Properties predicted by machine learning (not simulated directly)

ML-HSE06 hybrid DFT run on AgGe2GaTe4 (P2/c) finished: estimated VBM–CBM gap = 0.18 eV
ML-PBEsol+U run on BaGeO2(SO4) (P-1) finished: low-frequency dielectric constant = 9.9